Learned estimates of DFT results for real and hypothetical materials (not simulated directly).

Crystal & Space group & System & Functional & Remark & Result \\
\hline
cubic La2O3(110) on CuInS2(110) & - & - & ML-r²SCAN+rVV10 with HSE06 band edges & - & valence offset (film less substrate) -2.01 eV \\
Li4Lu2BeSiO8 & Cm, No. 8 & (010) surface & ML-r²SCAN & - & surface energy 1.19 J/m2 \\
CoAs2 & P21/c & interstitial H & ML-r²SCAN with HSE06 band edges & further charges may be stable & transition level above valence band (+1/0) 0.38 eV \\
In0.25Ga0.75As/ZnSe0.6875Te0.3125 heterojunction, strained to Al0.1875Ga0.8125P (001) & - & - & ML-HSE06 + spin-orbit coupling & this method failed a lab check & electron barrier from the first layer into the second 0.28 eV \\
Ni4AlSi3 & Pm, No. 6 & (120) surface & ML-r²SCAN+rVV10 & - & work function 4.72 eV \\
melt-quenched amorphous Ge37Sb10Se44Te9 & - & - & ML-r²SCAN+D3 & a learned potential made the glass & formation energy -0.10 eV/atom \\
PaInBr3 & P-3, No. 147 & (0001) surface & ML-r²SCAN+rVV10 & - & ionization energy 4.19 eV \\
melt-quenched amorphous Ge35P31S34 & - & - & ML-r²SCAN with HSE06's shift & a learned potential made the glass; this method failed a lab check & estimated Tauc gap 1.00 eV \\
Rb2Mg3Be7CrH25 & P4/mmm, No. 123 & - & ML-r²SCAN & - & estimated band gap 3.30 eV \\
Sr2NF & Fd-3m, No. 227 & F_N defect, growth conditions giving the lowest defect formation energy & ML-r²SCAN with HSE06 band edges & further charges may be stable & formation energy with Fermi level in mid gap 0.04 eV \\
La2MgC4 & I4mm, No. 107 & (001) surface & ML-GGA-PBEsol & - & surface energy 0.96 J/m2 \\
MnAgZn2 & P4/mmm, No. 123 & (210) surface & ML-RPBE & - & adsorption energy of H by RPBE 0.01 eV \\
VP deposited on 4H-SiC(000-1) & - & - & ML-r²SCAN & - & interface energy 1.62 J/m² \\
Ni2TeO5 & P2_1/c, No. 14 & - & ML-HSE & - & electronic permittivity 4.23 \\
NaY3F10 & Fm-3m, No. 225 & Na_i defect, growth conditions giving the lowest defect formation energy & ML-r²SCAN with HSE06 band edges & further charges may be stable & formation energy with Fermi level in mid gap -1.85 eV \\
Mn9Be6Co2Ni5N3 & Pm, No. 6 & - & ML-GGA-PBEsol & - & bulk modulus 220 GPa \\